{"formula": "FrEuI3", "sg": "Pm", "xc": "ML-HSE06", "estimated bandgap [eV]": 3.21}